Estimates for ideal, clean interfaces

| Compound | Theory | Remark | Work of separation [J/m2] |
|---|---|---|---|
| hexagonal V2AlC(10-10)/hexagonal KSnAs(10-10) | ML-predicted r²SCAN+rVV10 | this method failed a lab check: work of separation | 1.33 |
| Pnma SrHfO3(010) on Pnma LaAsTe(001) | ML-predicted r²SCAN+rVV10 | - | 1.43 |
| hexagonal WN(10-10)/cubic BaMoO3(111) | ML-predicted r²SCAN+rVV10 | - | 3.08 |
| rhombohedral KLaO2(0001)/hexagonal ZnS(10-10) [4H polytype] | ML-predicted r²SCAN+rVV10 | - | 0.29 |
| tetragonal W2B(211)/cubic CsAu(110) | ML-predicted r²SCAN+rVV10 | this method failed a lab check: work of separation | 1.46 |
| cubic Mg2Ge(111)/trigonal Nd2O3(0001) | ML-predicted r²SCAN+rVV10 | - | 0.91 |
| tetragonal TiGa3(112)/cubic ZnS(110) | ML-predicted r²SCAN+rVV10 | this method failed a lab check: work of separation | 0.91 |
| cubic YAg(110)/rhombohedral RbHoO2(0001) | ML-predicted r²SCAN+rVV10 | this method failed a lab check: work of separation | 0.28 |
| hexagonal Er(10-10)/tetragonal Ba2PbO4(001) | ML-predicted r²SCAN+rVV10 | this method failed a lab check: work of separation | 3.29 |
| rhombohedral Ba2NF(10-14)/triclinic CaGe2O5(010) | ML-predicted r²SCAN+rVV10 | - | 0.82 |
| cubic HfW2(100)/cubic Rh(100) | ML-predicted r²SCAN+rVV10 | - | 6.12 |
| cubic LaZn(110)/orthorhombic K2Se3(100) | ML-predicted r²SCAN+rVV10 | this method failed a lab check: work of separation | 1.8 |
| orthorhombic CoB(110)/cubic Ta(110) | ML-predicted r²SCAN+rVV10 | - | 5.64 |
| cubic Ni3Si(110)/cubic BeTe(110) | ML-predicted r²SCAN+rVV10 | this method failed a lab check: work of separation | 2.07 |
| cubic NdZn(110)/tetragonal CoPt(001) | ML-predicted r²SCAN+rVV10 | - | 3.81 |
| trigonal TiS2(0001)/hexagonal Sc2O2S(0001) | ML-predicted r²SCAN+rVV10 | - | 0.52 |
| tetragonal NbRu(111)/cubic TiRu(100) | ML-predicted r²SCAN+rVV10 | - | 4.84 |
| hexagonal LaZn5(11-21)/cubic HoHg(111) | ML-predicted r²SCAN+rVV10 | - | 2.35 |
| Cmc21 MoP2(010) on Pnnm CuSe2(010) | ML-predicted r²SCAN+rVV10 | - | 1.03 |
| tetragonal CaHBr(001)/tetragonal SnO(001) | ML-predicted r²SCAN+rVV10 | - | 0.29 |
| tetragonal CdZnTe2(112) [zincblende (110)]/rhombohedral RbSmO2(0001) | ML-predicted r²SCAN+rVV10 | - | 0.29 |
| P63/mmc Cr2AlC(10-10) on Cmcm SnSe(010) | ML-predicted r²SCAN+rVV10 | this method failed a lab check: work of separation | 0.91 |
| P63/mmc WS2(0001) on P-3m1 Hf2N2S(01-11) | ML-predicted r²SCAN+rVV10 | - | 0.35 |
| cubic CaF2(111)/orthorhombic RuAl2(111) | ML-predicted r²SCAN+rVV10 | - | 0.57 |